Rough figures, taken from calculations and perturbed at random.

Approximate r2SCAN puts the migration barrier within the (0 0 1) plane for As migration by the vacancy mechanism in SiC (P63mc, 4H, on Si's site, paired with a vacancy of Si, charge -2, unpaired electrons: 1) at about 3.0 eV.
The predicted migration barrier in all three dimensions for Sn<sub>i</sub> migration in zinc-blende ZnTe (F-43m, no. 216, 2+ charge state), using approximate HSE06, is about 1.0 eV.
Result for C migration by the interstitial mechanism in BeO (P63mc, wurtzite, charge -2), approximate r2SCAN level, migration barrier in all three dimensions: 1.67 eV.
The approximate HSE06 result for the migration barrier in all three dimensions of Co migration by the interstitial mechanism in BAs (F-43m, zinc-blende, charge 0, unpaired electrons: 1) is 1.75 eV.
For Cu<sub>i</sub> migration in bixbyite In<sub>2</sub>O<sub>3</sub> (Ia-3, no. 206, 2+ charge state, unpaired electrons: 1), we find the approximate HSE06 migration barrier in all three dimensions to be 0.29 eV.
Method: approximate r2SCAN; property: migration barrier in all three dimensions; structure: Sb<sub>i</sub> migration in rock-salt MgO (Fm-3m, no. 225, 1- charge state); value: 1.00 eV.
For Be<sub>i</sub> migration in zinc-blende InP (F-43m, no. 216, 2+ charge state), we find the approximate r2SCAN migration barrier in all three dimensions to be 1.1 eV.
The approximate r2SCAN migration barrier within the (1 0 0) plane for Ar<sub>i</sub> migration in monoclinic HfO<sub>2</sub> (P2<sub>1</sub>/c, no. 14, neutral charge state) is about 3.0 eV.
The short answer is that the approximate HSE06 migration barrier within the (0 0 1) plane for Ge<sub>i</sub> migration in wurtzite AlN (P6<sub>3</sub>mc, no. 186, neutral charge state) is 1.30 eV.
[approximate r2SCAN] The migration barrier within the (0 0 1) plane for Hf migration by the interstitial mechanism in SiC (P63mc, 4H, charge 0) (remark: The lowest form's or the saddle's largest moves, in the smaller cell and then in HSE06, add up to over 0.8 Å, so HSE06's value is less sure) is 1.62 eV.
The approximate HSE06 number for the migration barrier in all three dimensions of diffusion of the In<sub>B</sub>-V<sub>B</sub> complex in zinc-blende BN (F-43m, no. 216, 3- charge state) is about 3.55 eV.
Property: migration barrier E<sub>m</sub> in the [0 1 0] direction; system: B<sub>i</sub> migration in zircon-type HfSiO<sub>4</sub> (I4<sub>1</sub>/amd, no. 141, 1- charge state); approximate HSE06 value: 1.31 eV.
For Zr<sub>i</sub> migration in fluorite-type CaF<sub>2</sub> (Fm-3m, no. 225, 4+ charge state) (remark: 2 of the search's elastic bands or relaxations gave no result, which could hide a lower path; In r2SCAN a form with the displaced host atom further from the guest, or the host further rearranged, lies up to 0.8 eV below the lowest compact form; The r2SCAN search in 324 sites also met a path whose top is at only about 2.4 eV; The lowest form's or the saddle's largest moves, in the smaller cell and then in HSE06, add up to over 0.8 Å, so HSE06's value is less sure), the migration barrier in all three dimensions at the approximate r2SCAN level of theory is about 2.6 eV.
When Mo<sub>i</sub> migration in rutile TiO<sub>2</sub> (P4<sub>2</sub>/mnm, no. 136, 6+ charge state) (remark: r2SCAN's barrier changed by +0.97 eV from the smaller supercell to the larger, so it may not be converged in the cell's size) is treated with approximate HSE06, the migration barrier E<sub>m</sub> in the [1 -1 0] direction is about 0.83 eV.
